## glassy La0.64Zr0.24Hf0.12O1.68
ML-r2SCAN meta-GGA results
remark: a learned potential made the glass
static dielectric constant: 25.1

## amorphous Sn83Al10Zn7 oxide
ML-r2SCAN meta-GGA results
remark: a learned potential made the glass
static dielectric constant: 14.2

## glassy Co0.63H0.37 (density 1.797 g/cm³)
ML-r2SCAN meta-GGA results
remark: a learned potential made the glass
static dielectric constant: 12.2

## glassy Hf0.13Se0.65S0.22
ML-r2SCAN meta-GGA results
remark: a learned potential made the glass
static dielectric constant: 9.8